Task: estimate the ML-r²SCAN+rVV10 result for 1L h-BN contacted by Ta₂Se.
Answer: unrelaxed work of separation 0.3 J/m²

Q: What does ML-hybrid DFT (HSE06) give for a (201̄)-oriented surface of Al₂Si₂Se₇ (P2₁/m) (from the bulk band edges)?
A: The ionization potential is 6.4 eV.

Task: estimate the ML-r²SCAN+rVV10 result for the Ti₅Si₃(101̄0)–Au(001) interface (remark: this method failed a lab check).
Answer: work of separation 3.3 J/m²

Q: What does ML-r²SCAN+rVV10 give for a Cmcm Pd₃Te₂(010)/R3̄ Mo₃Te₄(101̄1) junction (remark: this method failed a lab check)?
A: The work of separation is 1.0 J/m².

Task: estimate the ML-r²SCAN+rVV10 result for amorphous Zn36Lu30Sn19Ga15 oxide (remark: a learned potential made the glass).
Answer: formation energy -2.3 eV/atom

Q: What does ML-DFT (r2SCAN) give for CeScAl₂ZnS₇ (Pm)?
A: The bulk modulus is 55 GPa.

Q: What does ML-DFT (r2SCAN) give for the Nb₃Ge/α-Ga₂O₃(0001) contact?
A: The interface energy is -0.8 J/m².

Q: What does ML-DFT (r2SCAN) give for a (131)-oriented surface of Np₃AlO (Cmcm)?
A: The surface energy is 1.2 J/m².